# Approximate values from a learned model for materials that may not exist

We ran ML-r2SCAN on Pb₄CaSeS₄ in I4/m, #87 and found that its static dielectric constant is 101.

When Ba₆Na₃Sr₃Ga₆As₁₃ in C2/m, #12 is calculated with ML-r2SCAN+rVV10 (remark: without LO-TO splitting), the highest zone-center phonon is 262 cm-1.